## Sc2ZrNi2 (space group P4/mbm)
ML-r2SCAN meta-GGA results
sunlight absorbed by an opaque piece: 40.0 %

## Sc16ZnCo2Ir2Rh (space group P-4)
ML-r2SCAN meta-GGA results
sunlight absorbed by an opaque piece: 46.0 %